{"formula": "WAgPt", "sg": "Imm2", "xc": "ML-r2SCAN", "formation energy [eV per atom]": -0.06}
{"formula": "SnGaAgS4", "sg": "P1", "xc": "ML-r2SCAN", "formation energy [eV per atom]": -0.55}
{"formula": "Ba2NaGe2", "sg": "P4/mbm", "xc": "ML-r2SCAN", "formation energy [eV per atom]": -0.50}
{"formula": "Be3CaBa2F12", "sg": "R-3m", "xc": "ML-r2SCAN", "formation energy [eV per atom]": -3.84}
{"formula": "Tl2CrO6S", "sg": "P21/m", "xc": "ML-HSE06", "formation energy [eV per atom]": -1.39}
{"formula": "Ir2SmAs2", "sg": "Pnma", "xc": "ML-r²SCAN+rVV10", "formation energy [eV per atom]": -0.84}
{"formula": "FeNp2Lu3Rb2N8", "sg": "Pmn21", "xc": "ML-r2SCAN", "formation energy [eV per atom]": -1.25}
{"formula": "Sc3GaPa12N24", "sg": "Cm", "xc": "ML-r2SCAN", "formation energy [eV per atom]": -1.83}
{"formula": "HfSi3SnO10", "sg": "P-1", "xc": "ML-r²SCAN+rVV10", "formation energy [eV per atom]": -2.97}
{"formula": "Ni6Si5", "sg": "C2/c", "xc": "ML-r2SCAN", "formation energy [eV per atom]": -0.48}
{"formula": "Ni3GeSn5", "sg": "P31m", "xc": "ML-optB86b-vdW", "formation energy [eV per atom]": -0.17}
{"formula": "BaAg6Cl12", "sg": "R-3", "xc": "ML-r²SCAN+rVV10", "formation energy [eV per atom]": -0.97}